Q: What does ML-r²SCAN with HSE06's shift give for melt-quenched amorphous P$_{23}$Sr$_{9.8}$O$_{67.2}$ (remark: a learned potential made the glass; this method failed a lab check)?
A: The predicted Tauc gap is 7.15 eV.

Task: estimate the ML-r²SCAN with HSE06's shift result for melt-quenched amorphous antimony-tellurium-selenium (63 at.% Sb, 22 at.% Te and 15 at.% Se) (remark: a learned potential made the glass; this method failed a lab check).
Answer: predicted Tauc gap 0.37 eV

Task: estimate the ML-r²SCAN with HSE06's shift result for amorphous Si56Cu44 oxynitride with 33% N (remark: a learned potential made the glass; this method failed a lab check).
Answer: predicted Tauc gap 3.78 eV

Task: estimate the ML-r²SCAN with HSE06's shift result for amorphous Ta53Bi23Ni17Si7 oxide (remark: a learned potential made the glass; this method failed a lab check).
Answer: predicted Tauc gap 4.31 eV

Q: What does ML-r²SCAN with HSE06's shift give for melt-quenched amorphous B$_{19}$Sr$_{9.1}$Zr$_{8.3}$Si$_{3.2}$O$_{60.5}$ (remark: a learned potential made the glass; this method failed a lab check)?
A: The predicted Tauc gap is 5.82 eV.

Q: What does ML-r²SCAN with HSE06's shift give for melt-quenched amorphous Te$_{20.2}$Nb$_{8}$Zr$_{3.8}$O$_{68}$ (remark: a learned potential made the glass; this method failed a lab check)?
A: The predicted Tauc gap is 3.65 eV.

Q: What does ML-r²SCAN with HSE06's shift give for melt-quenched amorphous Si$_{17.4}$Al$_{9.1}$Hf$_{8.4}$O$_{65.2}$ (remark: a learned potential made the glass; this method failed a lab check)?
A: The predicted Tauc gap is 6.16 eV.

Task: estimate the ML-r²SCAN with HSE06's shift result for melt-quenched amorphous niobium-silicon-antimony (37 at.% Nb, 7 at.% Si and 56 at.% Sb) (remark: a learned potential made the glass; this method failed a lab check).
Answer: predicted Tauc gap 1.63 eV

Q: What does ML-r²SCAN with HSE06's shift give for melt-quenched amorphous P$_{21.5}$Mg$_{17.6}$O$_{40.2}$N$_{20.7}$ (remark: a learned potential made the glass; this method failed a lab check)?
A: The predicted Tauc gap is 5.55 eV.

Task: estimate the ML-r²SCAN with HSE06's shift result for amorphous Al₀.₈Si₀.₀₉B₀.₀₈Ca₀.₀₃O₁.₅₃ (remark: a learned potential made the glass; this method failed a lab check).
Answer: predicted Tauc gap 5.85 eV

Task: estimate the ML-r²SCAN with HSE06's shift result for melt-quenched amorphous Hf$_{17.9}$Pb$_{9.9}$Si$_{8.8}$O$_{63.4}$ (remark: a learned potential made the glass; this method failed a lab check).
Answer: predicted Tauc gap 4.13 eV

Task: estimate the ML-r²SCAN with HSE06's shift result for melt-quenched amorphous germanium-tellurium-selenium (10 at.% Ge, 43 at.% Te and 47 at.% Se) (remark: a learned potential made the glass; this method failed a lab check).
Answer: predicted Tauc gap 0.86 eV

Task: estimate the ML-r²SCAN with HSE06's shift result for amorphous Si68La32 oxynitride with 63% N (remark: a learned potential made the glass; this method failed a lab check).
Answer: predicted Tauc gap 4.13 eV

Task: estimate the ML-r²SCAN with HSE06's shift result for melt-quenched amorphous Al$_{16}$Zr$_{8.4}$Si$_{8}$B$_{7.6}$O$_{43.1}$N$_{16.8}$ (remark: a learned potential made the glass; this method failed a lab check).
Answer: predicted Tauc gap 4.19 eV

Task: estimate the ML-r²SCAN with HSE06's shift result for amorphous Sb21Ga54S25 (remark: a learned potential made the glass; this method failed a lab check).
Answer: predicted Tauc gap 0.65 eV

Q: What does ML-r²SCAN with HSE06's shift give for amorphous Si85La15 oxynitride with 76% N (remark: a learned potential made the glass; this method failed a lab check)?
A: The predicted Tauc gap is 4.47 eV.

Q: What does ML-r²SCAN with HSE06's shift give for melt-quenched amorphous Ga$_{19.5}$P$_{13.6}$Mg$_{1.7}$O$_{65.1}$ (remark: a learned potential made the glass; this method failed a lab check)?
A: The predicted Tauc gap is 4.97 eV.

Q: What does ML-r²SCAN with HSE06's shift give for melt-quenched amorphous Al$_{18.4}$Y$_{14.8}$La$_{6.8}$O$_{60}$ (remark: a learned potential made the glass; this method failed a lab check)?
A: The predicted Tauc gap is 5.73 eV.

Task: estimate the ML-r²SCAN with HSE06's shift result for melt-quenched amorphous Y$_{30.4}$La$_{9.6}$O$_{60}$ (remark: a learned potential made the glass; this method failed a lab check).
Answer: predicted Tauc gap 5.15 eV

Task: estimate the ML-r²SCAN with HSE06's shift result for amorphous Si73Al27 oxynitride with 60% N (remark: a learned potential made the glass; this method failed a lab check).
Answer: predicted Tauc gap 5.01 eV

Task: estimate the ML-r²SCAN with HSE06's shift result for melt-quenched amorphous Sr$_{51.8}$Al$_{3.3}$O$_{21.1}$N$_{23.8}$ (remark: a learned potential made the glass; this method failed a lab check).
Answer: predicted Tauc gap 2.22 eV

Q: What does ML-r²SCAN with HSE06's shift give for melt-quenched amorphous Zn$_{39.4}$Ge$_{4.7}$La$_{2.8}$O$_{53.1}$ (remark: a learned potential made the glass; this method failed a lab check)?
A: The predicted Tauc gap is 2.61 eV.

Q: What does ML-r²SCAN with HSE06's shift give for amorphous Si88Ti8Al4 oxide (remark: a learned potential made the glass; this method failed a lab check)?
A: The predicted Tauc gap is 5.02 eV.

Task: estimate the ML-r²SCAN with HSE06's shift result for melt-quenched amorphous Ta$_{27.7}$Zn$_{1.5}$O$_{70.8}$ (remark: a learned potential made the glass; this method failed a lab check).
Answer: predicted Tauc gap 4.66 eV